Calculated results with some random noise added

monoclinic HfO2, Sr on Hf's site next to W on Hf's site | approximate HSE06 | fixed-charge binding energy (q = -1) 0.35 eV
zinc-blende GaP (space group F-43m), S on P's site next to a vacancy of Ga | approximate HSE06 (remark: v_Ga can rearrange into a lower defect) | association energy for S_P(+1) + v_Ga(-3) → S_P–v_Ga(-2) 2.47 eV
β-Ga2O3, S on the O sublattice immediately neighbouring a single F atom replacing O | approximate HSE06 | binding energy (positive if they attract) (between neutral defects) 0.07 eV
tetragonal SrTiO3, nearest-neighbor pair of a vacant titanium site and a Nb_Ti substitution | approximate HSE06 (remark: sensitive to the host's soft mode; the perfect host can distort, which the reference lacks; Nb_Ti–v_Ti can rearrange into a lower defect; v_Ti can rearrange into a lower defect) | association energy for Nb_Ti(+1) + v_Ti(-4) → Nb_Ti–v_Ti(-3) 0.22 eV
silicon, complex of interstitial Si and Sn on the Si sublattice at nearest-neighbour separation | approximate HSE06 | charge-neutral pair binding energy -0.24 eV
cubic Y2O3 (space group Ia-3), Al_Y-H_i complex | approximate HSE06 | charge-neutral pair binding energy 0.38 eV
wurtzite GaN (space group P63mc), single H interstitial as a nearest neighbour of substitutional Mn on the Ga site | approximate HSE06 | pair binding energy (Mn_Ga(0) + H_i(+1) → Mn_Ga–H_i(+1)) 0.62 eV
rutile SnO2 (space group P42/mnm), nitrogen at an oxygen site beside aluminum in place of one tin atom | approximate HSE06 (remark: N_O(+4) may not be converged; the host may rearrange around N_O(+4)) | binding energy associated with Al_Sn(0) + N_O(+4) → Al_Sn–N_O(+4) 4.97 eV
bulk hexagonal BN, nearest-neighbour pair of O occupying one N site and a vacancy left by a missing B atom | approximate HSE06 (remark: v_B(-3) may not be converged; v_B can rearrange into a lower defect) | complex binding energy, O_N(+1) + v_B(-3) → O_N–v_B(-2) 5.16 eV
wurtzite AlN, Li on Al's site next to Ti on Al's site | approximate HSE06 | binding energy (positive if they attract) (Fermi level at the valence band's top) -0.12 eV
zircon-type HfSiO4, Al at a site normally held by Si as a nearest neighbour of a single P atom replacing Si | approximate HSE06 | charge-conserving binding energy for Al_Si(-1) + P_Si(+1) → Al_Si–P_Si(0) 0.07 eV
bulk 2H-WSe2, Nb on W's site next to a vacancy of W | approximate HSE06 | association energy for Nb_W(-1) + v_W(-2) → Nb_W–v_W(-3) -0.34 eV
rutile GeO2 (space group P42/mnm), As_Ge-As_Ge pair | approximate HSE06 | charge-conserving binding energy for As_Ge(-1) + As_Ge(+1) → As_Ge–As_Ge(0) 0.18 eV
quartz (SiO2) (space group P3221), Al substituting for Si with C at a site normally held by O as its nearest neighbour | approximate HSE06 (remark: Al_Si–C_O(-1) is lower with its parts further apart) | association energy for Al_Si(-1) + C_O(0) → Al_Si–C_O(-1) -0.36 eV
m-ZrO2, Ca on Zr's site next to Mg on Zr's site | approximate HSE06 | complex binding energy with E_F at mid-gap -0.26 eV
2H-WS2, first-neighbour pair formed by one N atom in place of a host S atom and one H atom in an interstitial position | approximate HSE06 | binding energy when E_F lies at mid-gap 2.78 eV
3C-SiC (space group F-43m), Al on Si's site next to a vacancy of Si | approximate HSE06 (remark: Al_Si–v_Si(+1) can rearrange into a lower defect; Al_Si–v_Si can rearrange into a lower defect; Al_Si(0) may not be converged; v_Si(+1) can rearrange into a lower defect; v_Si can rearrange into a lower defect) | pair binding energy at total charge +1 0.72 eV
α-Al2O3, Zr on the Al site beside La at an Al site | approximate HSE06 | complex binding energy for total charge -1 0.34 eV
germanium, first-neighbour pair formed by Bi substituting for Ge and a single Al atom replacing Ge | approximate HSE06 | binding energy with pair and constituents neutral 1.03 eV
zinc-blende SiGe (space group F-43m), single P atom replacing Si directly beside a vacant Ge site, an ordered alloy | approximate HSE06 (remark: P_Si–v_Ge(-1) can rearrange into a lower defect; P_Si(+1) can rearrange into a lower defect; v_Ge(-2) can rearrange into a lower defect) | stabilization energy of the pair in P_Si(+1) + v_Ge(-2) → P_Si–v_Ge(-1) 2.21 eV
wurtzite ZnO, magnesium substituting for zinc beside substitutional silver on the zinc sublattice | approximate HSE06 | pair binding energy for a Fermi level at the valence band's top -0.15 eV
Hf0.5Zr0.5O2 in hafnia's polar orthorhombic form, with Hf and Zr in alternate (001) planes, Mg in place of one Hf atom beside a F_O substitution | approximate HSE06 | binding energy at E_F = mid-gap 1.06 eV
zinc-blende GaAs (space group F-43m), 1NN complex of an extra H atom between lattice sites with one Zn atom in place of a host Ga atom | approximate HSE06 | association energy for Zn_Ga(-1) + H_i(+1) → Zn_Ga–H_i(0) 1.15 eV
bixbyite In2O3, F_i defect adjacent to one F atom in place of a host O atom | approximate HSE06 (remark: F_i can rearrange into a lower defect) | charge-neutral pair binding energy 2.47 eV